The numbers that follow are not calculations or measurements: all are machine-learned estimates of what the specified method would give. Some random noise has been added.

The segregation energy (best interface site versus semiconductor bulk, negative values favour pile-up) obtained with ML-r2SCAN for the CaGe/Ge(110) heterointerface hosting substitutional Si (remark: an idealized interface) is about -0.02 eV.
For a system consisting of an interface between Ni3Ge and Si(001) containing substitutional P on the Si site (remark: an idealized interface), the ML-r2SCAN dopant segregation energy is -0.8 eV.
ML-r2SCAN segregation energy (dopant energy at the best interface site minus that inside the semiconductor) for amorphous Zn0.7Zr0.3O1.3 on Si(001) with the Ta interstitial at the interface (remark: an idealized interface; a learned potential made the glass): about -1.3 eV.
The predicted dopant segregation energy (positive if the dopant prefers the semiconductor interior to every interface site) for an interface between Gd3Si5 (AlB2 type with ordered vacancies) and Si(110) containing an interstitial Sc atom (remark: an idealized interface), using ML-r2SCAN, is -2.93 eV.
Note on the Ru interstitial where CoSi meets Si(110) (remark: an idealized interface): interface segregation energy with ML-r2SCAN is -3.10 eV.
Turning to Sn substituting for Si at the interface that Si(110) forms with Ta2B (remark: an idealized interface), the ML-r2SCAN energy of segregation (dopant at the optimal interface site minus dopant in the semiconductor) amounts to about -0.2 eV.
Going by ML-r2SCAN, the interface segregation energy (lowest-energy interface site minus semiconductor bulk site) for the NiSi2/SiGe(110) heterointerface hosting an extra Ag atom between lattice sites (remark: an idealized interface) should be -1.83 eV.
Density functional theory with ML-r2SCAN puts the segregation energy (final minus initial energy as the dopant leaves the semiconductor interior for the best interface site) for the Au interstitial at the interface of SiGe(110) with an overlayer of ZrGe2 (C49) (remark: an idealized interface) at about -2.68 eV.
At the ML-r2SCAN level, the segregation energy (negative when the best interface site is more stable than a site inside the semiconductor) for Te substituting for Si at the interface of Ir on Si(111) (remark: an idealized interface) is -2.5 eV.
With ML-r2SCAN, the segregation energy (final minus initial energy as the dopant leaves the semiconductor interior for the best interface site) for amorphous Al2O3 on Si(001) with substitutional Be at the interface (remark: an idealized interface; a learned potential made the glass) is -1.35 eV.
Note that the ML-r2SCAN segregation energy (negative when the best interface site is more stable than a site inside the semiconductor) for the ScNiSi/Si(111) heterointerface hosting As on a host lattice site (remark: an idealized interface) is -1.3 eV.
Note that the ML-r2SCAN best-site segregation energy (interface minus semiconductor interior) for a single Ni interstitial at the buried interface of Hf5Ge3-covered Si(111) (remark: an idealized interface) is about -1.6 eV.
The entry for an interstitial B atom at the buried interface of amorphous Al2Hf2O7-covered Si(001) (remark: an idealized interface; a learned potential made the glass) records the ML-r2SCAN best-site segregation energy as -1.6 eV.
Our ML-r2SCAN estimate of the segregation energy (dopant energy at the best interface site minus that inside the semiconductor) for one H atom in an interstitial position placed at the Lu-on-Si(111) interface (remark: an idealized interface) is about -1.1 eV.
For the best-site segregation energy for Bi on the Si sublattice at the interface of Lu on SiGe(110) (remark: an idealized interface), the ML-r2SCAN value is -1.1 eV.
With ML-r2SCAN, the segregation energy for P at a site normally held by Si at the interface between amorphous In0.8Nb0.2O1.7 and Si(001) (remark: an idealized interface; a learned potential made the glass) is about -1.0 eV.
The short answer is that the ML-r2SCAN interface segregation energy (lowest-energy interface site minus semiconductor bulk site) for one Zn atom in an interstitial position at the interface of Si(001) with an overlayer of amorphous Al0.6Nd0.4O1.5 (remark: an idealized interface; a learned potential made the glass) is -0.24 eV.
